# Output of a DFT surrogate for known or invented materials (not calculations)

[ML-DD-RSH-CAM] strontium sulfate (Pnma), C-on-O substitution (C_O) (remark: further charges may be stable): transition level above valence band (0/-1) = 6.21 eV
[ML-r²SCAN] 4H-SiC(0001) contacted by trimolybdenum silicide: interface energy = 2.24 J/m²
[ML-HSE06] Ca2NF (Fd-3m), O on N's site (remark: further charges may be stable): transition level above valence band (+1/0) = 2.62 eV
[ML-r²SCAN] amorphous Al2O3–MgO–TiO2–SiO2 (51.5 mol% Al2O3, 34.8 mol% MgO, 7.6 mol% TiO2, 6.1 mol% SiO2) (remark: a learned potential made the glass): estimated gap with tail states = 3.41 eV
[ML-r²SCAN+rVV10] Ba2SnGeS4 (Pmc21): hole mass = 0.84 m_e
[ML-r²SCAN+rVV10] Cs2CdBr3Cl (P21): hole mass = 2.61 m_e
[ML-r²SCAN+rVV10] (0001) Sc3SBr3 surface (R-3): surface energy = 0.15 J/m2
[ML-HSE06] Na4CaLa15MgAlS28 (Pc), native S interstitial (S_i) (remark: further charges may be stable): transition level above valence band (+1/0) = 0.58 eV